Compound & Symmetry & Case & Method & Remark & Transition level ε(+/0) measured from the VBM [eV] \\
\hline
NbAl2LiN4 & P2_1 & W-on-Nb substitution & ML-r2SCAN with HSE06 band edges & further charges may be stable & 3.4 \\